Surrogate-model predictions.

When the (11-26) surface of Mn3FeNi4Sb2 in R-3m is calculated with ML-DFT-r2SCAN, the specific surface energy is 1.43 J/m2.

We ran ML-r²SCAN+rVV10 with HSE06 band edges on Ar(100) on an InAs(111)A substrate and found that its valence band offset Ev(film) − Ev(substrate) is -6.35 eV.

We ran ML-r²SCAN+rVV10 on BaSrMgN2 in Cmc21 (remark: without LO-TO splitting) and found that its ω_max(Γ) is 496 1/cm.

We ran ML-DFT-r2SCAN on an isolated Ga impurity in face-centered cubic Pd and found that its solution energy referenced to the solute's elemental chemical potential is -2.02 eV.

We ran ML-DFT-r2SCAN on a (112̄1)-oriented surface of hafnium indium antimonide Hf₆InSb₂ in P6̄2m and found that its vacuum work function is 3.98 eV.

We ran ML-r²SCAN with hybrid band edges on a-Sc₀.₈Si₀.₂O₁.₁₆N₀.₂₉ on top of monolayer WS₂ (remark: a learned potential made the glass; this method failed a lab check) and found that its conduction band offset (CBO, the insulator minus the semiconductor) is 2.14 eV.

We ran ML-r²SCAN+rVV10 with HSE06 band edges on Bi(0001) on top of LaInO₃(010) and found that its n-type Schottky barrier is 1.57 eV.

When the Si(001)–Lu₅Si₃ interface, with segregated Y is calculated with ML-r²SCAN with HSE06 band edges (remark: this method failed a lab check), the n-type Schottky barrier is 0.18 eV.

We ran ML-DFT-r2SCAN on intermetallic Hf₆Cu₄Pd₉Pt₄ in P4/nmm and found that its shear modulus G is 79 GPa.

We ran ML-DFT-r2SCAN on a (112̄2)-oriented surface of lithium strontium yttrium nitride LiSrY₂N₃ in P6₃/mmc and found that its valence band maximum below the vacuum level is 2.61 eV.

We ran ML-DFT-r2SCAN on intermetallic Zn₃In₆Ag₂Rh in Cc and found that its resistivity ρ at 300 K is 21.4 μΩ·cm.

When vacancy-mediated N self-diffusion in magnesium zirconium nitride MgZrN₂ in P4/mmm (path: the easiest) is calculated with ML-r²SCAN on a learned potential's paths, the diffusion energy barrier is 2.12 eV.

We ran ML-r²SCAN+rVV10 with HSE06 band edges on Pb(111) on top of YAlO₃(100) and found that its n-type Schottky barrier is 3.14 eV.

We ran ML-r²SCAN+rVV10 on Td-WTe₂/monolayer α-In₂Se₃ (octahedral In down) and found that its work of separation without relaxation is 0.27 J/m2.

When C₂₃H₃₂O₆ in P1 is calculated with ML-r²SCAN+rVV10, the hole effective mass mh* is 15.6 m0.

We ran ML-r²SCAN+rVV10 on a (010)-oriented surface of chromium sulfide CrS₄ in C2/c (from the bulk band edges) and found that its valence band maximum below the vacuum level is 5.09 eV.